Estimated by a model fitted to DFT

ML-predicted r2SCAN+rVV10 predicts that GaAs (111)B on top of Ge (111) has a W_sep of 1.62 J/m².
ML-predicted r2SCAN+rVV10 gives Fd-3m ZnAl2O4(100) on P21/c NdS2(010) a W_sep of 1.84 J/m².
ML-predicted r2SCAN+rVV10 predicts that Au (111) on top of Hf2Si (101) has a W_sep of 3.56 J/m².
ML-predicted r2SCAN+rVV10 gives Sb2Te (0001) on top of KDyS2 (10-11) (remark: this method failed a lab check: work of separation) a W_sep of 0.27 J/m².
ML-predicted r2SCAN+rVV10 predicts that P6/mmm YbSi2(11-21) on P-62m Pd2Si(11-21) has a W_sep of 2.29 J/m².
ML-predicted r2SCAN+rVV10 gives the Al (111)/orthorhombic perovskite-structured CaTiO3 (100) interface (remark: this method failed a lab check: a work of adhesion's change between two substrates) a W_sep of 1.05 J/m².
ML-predicted r2SCAN+rVV10 predicts that Ir3Si (001) on top of LaZn (110) has a W_sep of 4.16 J/m².
ML-predicted r2SCAN+rVV10 gives Sn (110) on top of TaN (11-20) (P-62m) a W_sep of 1.2 J/m².
ML-predicted r2SCAN+rVV10 gives Ge (110) on top of LaFeO3 (100) a W_sep of 1.58 J/m².
ML-predicted r2SCAN+rVV10 predicts that R-3m Sr2NI(0001) on F-43m ZnSe(110) has a W_sep of 0.19 J/m².
ML-predicted r2SCAN+rVV10 gives the Ni (111)/rock salt-structured TaC (001) interface (remark: this method has passed no lab check, and failed one on pairs that react) a W_sep of 3.27 J/m².
ML-predicted r2SCAN+rVV10 gives Ta2N (10-10) on top of BeS (110) (remark: this method failed a lab check: work of separation) a W_sep of 1.89 J/m².